# Surrogate-model predictions for possibly hypothetical materials (not simulated directly)

According to ML-r2SCAN, VB2 on Si(001), with segregated Au has an interfacial energy γ of 1.62 J/m^2.
According to ML-r2SCAN, the Ba<sub>4</sub>As<sub>2</sub>O (10-2) surface (space group P2<sub>1</sub>/c) has an ionization potential (IP) of 2.33 eV.
According to ML-r2SCAN+U, NiMnV<sub>4</sub>O<sub>12</sub> (space group C2) has a hole mass of 12.7 m_0.
At the ML-r2SCAN with HSE06 band edges level, the BAs(001)–Ni<sub>5</sub>Ga<sub>3</sub> interface (remark: this method failed a lab check) shows a barrier height Φ<sub>Bn</sub> of 1.41 eV.
According to ML-r2SCAN, the VY<sub>2</sub>SiB<sub>5</sub> (112) surface (space group Pmm2) has a surface energy σ of 2.06 J/m^2.
At the ML-r2SCAN level, Nb<sub>4</sub>P<sub>3</sub>C<sub>2</sub> (space group Cmcm) (remark: without LO-TO splitting) shows an ω<sub>max</sub>(Γ) of 644 cm⁻¹.
At the ML-r2SCAN+rVV10 level, amorphous Ga40In30Zn17Sn13 oxide (remark: a learned potential made the glass) shows a mass density ρ<sub>m</sub> of 6.06 g cm⁻³.
At the ML-r2SCAN with HSE06's shift level, Bi<sub>0.4</sub>Mg<sub>0.36</sub>La<sub>0.15</sub>Ga<sub>0.09</sub>O<sub>x</sub> glass (remark: a learned potential made the glass; this method failed a lab check) shows a predicted Tauc gap energy E<sub>T</sub> of 3.36 eV.
According to ML-r2SCAN+rVV10, amorphous Si97Ti3 oxide (remark: a learned potential made the glass) has a Young's modulus of elasticity of 66 GPa.
According to ML-r2SCAN with HSE06 band edges, the AlN(0001)–SrGe interface (remark: this method failed a lab check) has a barrier height Φ<sub>Bn</sub> of 1.40 eV.
At the ML-r2SCAN+rVV10 level, Rb<sub>3</sub>K<sub>2</sub>CuP<sub>2</sub> (space group R-3m) shows a hole mass of 2.48 m_0.
According to ML-r2SCAN+rVV10, Fm-3m LaMg3(100) on P41212 SiO2(001) (remark: this method failed a lab check) has a work of separation (WoS) of 2.57 J/m^2.
According to ML-r2SCAN, CaTi14Pd7Rh2 (space group C2/m) has a predicted bandgap energy of 0.00 eV.
At the ML-r2SCAN level, the PrPdGa (114) surface (space group Pnma) shows an E<sub>vac</sub> − E<sub>F</sub> of 3.40 eV.
According to ML-r2SCAN+rVV10, the TiWO<sub>4</sub> (11-1) surface (space group C2/m) has an E<sub>vac</sub> − E<sub>F</sub> of 4.59 eV.
According to ML-r2SCAN, Cs<sub>3</sub>KPaNbF<sub>14</sub> (space group C2/c) has a formation energy from the elements of -3.56 eV/atom.
At the ML model of a learned potential level, amorphous Sc48Si29La23 oxide shows a ρ<sub>mass</sub> of 4.18 g cm⁻³.
At the ML-r2SCAN with HSE06 band edges level, a vacant O site (VO) in Cr<sub>3</sub>Fe<sub>3</sub>B<sub>2</sub>W<sub>3</sub>O<sub>21</sub> (space group P312) (under the most favorable growth conditions for the defect) (remark: further charges may be stable) shows a defect formation energy at mid-gap of 1.06 eV.
According to ML-r2SCAN, ordered MnZr<sub>0.75</sub>Hf<sub>0.25</sub>O<sub>3</sub> (space group Pm) has a static dielectric constant κ of 32.6.
At the ML-r2SCAN+rVV10 level, Ba<sub>3</sub>Bi<sub>2</sub>F (space group Cmcm) shows a formation energy from the elements of -1.89 eV/atom.
At the ML-r2SCAN level, the B<sub>4</sub>Mn (101) surface (space group I4/m) shows a surface energy σ of 2.17 J/m^2.
According to ML-r2SCAN+rVV10, MgGa<sub>2</sub>Te<sub>4</sub> (space group P-42m) has an electron effective mass of 0.224 m_0.
According to ML-r2SCAN, BiTaSe<sub>4</sub> (space group I4<sub>1</sub>/amd) has a B<sub>0</sub> of 35.0 GPa.
At the ML-r2SCAN+rVV10 level, ordered CdBr<sub>0.5</sub>Cl<sub>1.5</sub> (space group C2/m) shows a formation energy from the elements of -1.34 eV/atom.